La3YCu8 (space group R3m)
functional: ML-DFT (r2SCAN)
plasma frequency: 3.2 eV

ordered V₂In₀.₅Al₀.₅N (space group P6̄m2, No. 187)
functional: ML-DFT (r2SCAN)
plasma frequency: 2.5 eV

Co3Hf7 (space group C2/m)
functional: ML-DFT (r2SCAN)
plasma frequency: 2.1 eV

GdCoC (space group P4₂/mmc, No. 131)
functional: ML-DFT (r2SCAN)
plasma frequency: 1.5 eV

Y₅Al₂Te₅Ir₂ (space group I4/mcm, No. 140)
functional: ML-DFT (r2SCAN)
plasma frequency: 2.0 eV

Zr₆BAs₂ (space group P6̄2m, No. 189)
functional: ML-DFT (r2SCAN)
plasma frequency: 2.2 eV

CrNiRhAu (space group Pmmm, No. 47)
functional: ML-DFT (r2SCAN)
plasma frequency: 4.7 eV

Mg₄Ge₂Bi (space group I4̄m2, No. 119)
functional: ML-DFT (r2SCAN)
plasma frequency: 3.3 eV

FeWRuPt (space group Pmmm, No. 47)
functional: ML-DFT (r2SCAN)
plasma frequency: 4.7 eV

ZrPt₂ (space group I4₁/amd, No. 141)
functional: ML-DFT (r2SCAN)
plasma frequency: 3.9 eV

La3RhGa3Sn2 (space group P-62m)
functional: ML-DFT (r2SCAN)
plasma frequency: 2.7 eV

Ca3In3Ag (space group C2/m)
functional: ML-DFT (r2SCAN)
plasma frequency: 3.3 eV

Sc₆ZrGe (space group P4/mmm, No. 123)
functional: ML-DFT (r2SCAN)
plasma frequency: 2.0 eV

Ba₂Zn₂Al₃ (space group C2/m, No. 12)
functional: ML-DFT (r2SCAN)
plasma frequency: 3.5 eV

Hf₃ZrTi₂Bi₃ (space group Cm, No. 8)
functional: ML-DFT (r2SCAN)
plasma frequency: 1.8 eV

HfFe₄Ba₈ (space group I4/mmm, No. 139)
functional: ML-DFT (r2SCAN)
plasma frequency: 1.5 eV

In₃CrZr₃S₈ (space group R3̄m, No. 166)
functional: ML-DFT (r2SCAN)
plasma frequency: 2.2 eV

SrY₂In₂ (space group P4/mbm, No. 127)
functional: ML-DFT (r2SCAN)
plasma frequency: 2.5 eV

Yb₂Pt₃Si₅ (space group Ibam, No. 72)
functional: ML-DFT (r2SCAN)
plasma frequency: 2.6 eV

La₂AuAl₇ (space group P4mm, No. 99)
functional: ML-DFT (r2SCAN)
plasma frequency: 2.7 eV

Hf₃ThZr₃TiPd₄ (space group I4mm, No. 107)
functional: ML-DFT (r2SCAN)
plasma frequency: 3.6 eV

Ba5Zn4 (space group C2/m)
functional: ML-DFT (r2SCAN)
plasma frequency: 2.1 eV

ScRe (space group Im-3m)
functional: ML-DFT (r2SCAN)
plasma frequency: 6.5 eV

Sr₁₂MgAl₂Au (space group I4mm, No. 107)
functional: ML-DFT (r2SCAN)
plasma frequency: 1.8 eV